monoclinic Hf-Sn-In compound Hf8SnIn2 (space group C2/m, No. 12) was studied in ML-r2SCAN meta-GGA, where its root-mean-square Fermi velocity equals 2.4 ×10⁵ m/s.

Within ML-r2SCAN meta-GGA, monoclinic Ba6Au3N (barium gold nitride) (space group P21/c, No. 14) is found to have a root-mean-square Fermi velocity of 1.9 ×10⁵ m/s.

Within ML-r2SCAN meta-GGA, orthorhombic SiNi6Ge7Ir9W15 (space group Pmmm, No. 47) is found to have a root-mean-square Fermi velocity of 3.5 ×10⁵ m/s.

Within ML-r2SCAN meta-GGA, Dy5ScCa4 (space group P4/mmm) is found to have a root-mean-square Fermi velocity of 2.6 ×10⁵ m/s.

Within ML-r2SCAN meta-GGA, trigonal Ca2Al4V8PdW3 (space group P3m1, No. 156) is found to have a root-mean-square Fermi velocity of 2.1 ×10⁵ m/s.

Within ML-r2SCAN meta-GGA, orthorhombic Zr-Cr-Mn compound Zr6Cr5Mn (space group Immm, No. 71) is found to have a root-mean-square Fermi velocity of 2.7 ×10⁵ m/s.

Within ML-r2SCAN meta-GGA, orthorhombic La-Mg-Ga-Ag compound LaMg8Ga4Ag5 (space group Cmc21, No. 36) is found to have a root-mean-square Fermi velocity of 5.3 ×10⁵ m/s.

tetragonal Y2Ta5MnNb4In (space group P4/mmm, No. 123) was studied in ML-r2SCAN meta-GGA, where its root-mean-square Fermi velocity equals 3.1 ×10⁵ m/s.